Approximate values: calculated results with some random noise added.

Q: What is the approximate HSE06+SOC hole barrier from the first layer into the second for the GaP/Al0.9375Ga0.0625As0.0625P0.9375 heterojunction, strained to GaP (001)? A: about 0.68 eV.
In approximate hybrid DFT (HSE06), the binding energy (positive if they attract) (Fermi level at mid-gap) associated with Be on B's site next to S on N's site in BN (F-43m) is 0.69 eV.
The approximate DFT (r2SCAN) number for the top of the highest hop in which the guest moves of V_Y-mediated Sc_Y diffusion in cubic Y2O3 (Ia-3, No. 206, bixbyite, triply negative) is about 2.85 eV.
The table lists the approximate hybrid DFT (HSE06) migration barrier (within the (0 0 1) plane) for silicon diffusing interstitially in hexagonal BeO (P6_3mc, No. 186, wurtzite, net charge 0) (remark: The test that the top is a first-order saddle didn't settle) as about 0.42 eV.
We consider the Si_Sc-Zr_Sc complex in bixbyite Sc2O3, for which the approximate hybrid DFT (HSE06) binding energy (positive if they attract) (Fermi level at the conduction band's bottom) is 0.07 eV.
When nitrogen substituted for germanium or silicon at the interface of Si0.5Ge0.5 grown on Si(111) (1.95×10¹⁴ atoms/cm²) (remark: another sort of site lies lower; the alloy is an ordered stand-in) is treated with approximate DFT (r2SCAN), the partition energy (inside Si0.5Ge0.5 less inside Si) is -0.01 eV.
